{"compound": "Ru2ZrGeO6", "space_group": "R3m", "method": "ML-DFT-HSE06", "estimated band gap [eV]": 2.0}
{"compound": "Pb3Se2Br2", "space_group": "P6_3mc", "method": "ML-DFT-HSE06", "estimated band gap [eV]": 1.8}
{"compound": "KLiZnP2O7", "space_group": "P2_1/c", "method": "ML-DFT-HSE06", "estimated band gap [eV]": 6.5}
{"compound": "BeZrSiO5", "space_group": "P2_1/c", "method": "ML-DFT-HSE06", "estimated band gap [eV]": 6.0}